Estimates for ideal, clean interfaces

I4/mmm In(110) on Cmcm BaPd(010) by ML-r2SCAN+rVV10 => interface separation energy 1.32 J/m2
cubic BeSe(111)A on tetragonal PtS(100) by ML-r2SCAN+rVV10 => interface separation energy 1.45 J/m2
CuAu(101) coating on Nb2O5(111) by ML-r2SCAN+rVV10 (remark: this method failed a lab check: a work of adhesion's change between two substrates) => work of interfacial separation per unit area 0.7 J/m2
Zr(0001) on AlN(10−10) (wurtzite structure) by ML-r2SCAN+rVV10 (remark: this method failed its lab check) => work of interfacial separation per unit area 2.88 J/m2
Fm-3m Co2MnSi(111) on Pmn21 Cu2MgSiSe4(010) by ML-r2SCAN+rVV10 (remark: this method failed a lab check: work of separation) => interface separation energy 1.88 J/m2
Pm-3m AuZn(100) on P42/mnm TaO2(110) by ML-r2SCAN+rVV10 => interface separation energy 1.54 J/m2
R-3m NaScO2(0001) on R-3c IrF3(01-12) by ML-r2SCAN+rVV10 => interface separation energy 0.93 J/m2
Pm-3m Ni3Ge(100) on I-4 BAsO4(100) by ML-r2SCAN+rVV10 (remark: this method failed a lab check: work of separation) => interface separation energy 0.81 J/m2
bcc Na(110) on orthorhombic SrGd2O4(001) by ML-r2SCAN+rVV10 (remark: this method failed a lab check: work of separation) => interface separation energy 0.85 J/m2
orthorhombic LaRh(010) on orthorhombic Ba5Sb4(100) by ML-r2SCAN+rVV10 (remark: this method failed a lab check: work of separation) => interface separation energy 1.02 J/m2
rhombohedral Sb2TeSe2(0001) on trigonal ZrS2(0001) by ML-r2SCAN+rVV10 => interface separation energy 0.26 J/m2
P63/mmc Ta4AlC3(0001) on P3121 IrGe4(0001) by ML-r2SCAN+rVV10 => interface separation energy 4.01 J/m2
orthorhombic Na3AgO2(001) on tetragonal BaO2(001) by ML-r2SCAN+rVV10 => interface separation energy 0.62 J/m2
hexagonal YCu5(0001) on orthorhombic Ag2SO4(001) by ML-r2SCAN+rVV10 (remark: this method failed a lab check: work of separation) => interface separation energy 2.21 J/m2
α2-Ti3Al(10-10) on orthorhombic Co2Si(100) by ML-r2SCAN+rVV10 => interface separation energy 5.47 J/m2
tetragonal CaMoO4(001) on cubic ScF3(100) by ML-r2SCAN+rVV10 => interface separation energy 0.83 J/m2